Estimates from a network trained on simulations for known or invented materials:

We ran ML-r²SCAN on cubic RhPdSnIn(110) (F-43m) and found that its adsorption energy of O by r2SCAN is 0.98 eV.
We ran ML-HSE06 on a-GaGeTe (atomic ratio Ga:Ge:Te = 8:27:65) (remark: a learned potential made the glass) and found that its estimated gap without tail states is 1.26 eV.
We ran ML-HSE06 on a-Si–Y–La–O (21.1 at.% Si, 11.8 at.% Y, 2.9 at.% La and 64.2 at.% O) (remark: a learned potential made the glass) and found that its estimated gap with tail states is 5.79 eV.
We ran ML-r²SCAN on monoclinic Ba2GeV (P21/m) and found that its bulk modulus is 20.7 GPa.
When a-Fe-Zr-B-Co (17 at.% Zr, 14 at.% B and 11 at.% Co, balance Fe) is calculated with ML-r²SCAN (remark: a learned potential made the glass), the formation energy is -0.02 eV/atom.
We ran ML-r2SCAN+rVV10 with HSE06 band edges on Fm-3m ThSe(100) on Pbca HfO2(001), fit 2 (remark: this method failed a lab check) and found that its electron barrier is 0.96 eV.
When ML MoSSe (Se side down) on a NiTe2 electrode is calculated with ML-r2SCAN+rVV10 with HSE06 band edges (remark: this method failed a lab check), the electron barrier is 0.96 eV.
We ran ML-r²SCAN on cubic Ta3Au2C (P4132) and found that its resistivity at 300 K is 112 μΩ cm.
We ran ML-r²SCAN on cubic In3Si (Fm-3m) and found that its estimated band gap is 0.00 eV.
We ran an ML model of a dielectric-dependent hybrid + spin-orbit coupling on β-AlIn0.25Ga0.75O3/β-Al1.25In0.5Ga0.25O3 on β-Al0.75Ga1.25O3(010) (remark: this method failed a lab check) and found that its hole barrier from the first layer into the second is 0.05 eV.
We ran ML-r2SCAN+rVV10 on a-B–Al–Sr–O (29.5 at.% B, 8.9 at.% Al, 2 at.% Sr and 59.6 at.% O) (remark: a learned potential made the glass) and found that its Young's modulus is 46.0 GPa.
We ran ML-r²SCAN on monoclinic Pb4BeSe2S3(001) (Cm) and found that its ionization potential is 4.78 eV.